Estimates for ideal, clean interfaces

ML-estimated r2SCAN+rVV10 gives P2/c YTaO4(010) on R-3m Bi2Te3(0001) a work of separation of 0.3 J/m².

ML-estimated r2SCAN+rVV10 predicts that a film of K(110) on Mo2N(101) (remark: this method has passed no lab check, and failed one on pairs that react) has a work of separation of 1.4 J/m².

ML-estimated r2SCAN+rVV10 predicts that a GaF3(01-12) (R-3c)/Zr3GeO8(001) (I-42m) junction has a work of separation of 1.5 J/m².

ML-estimated r2SCAN+rVV10 predicts that Pm-3m LuPd(100) on R-3 Mo3Te4(01-12) has a work of separation of 1.8 J/m².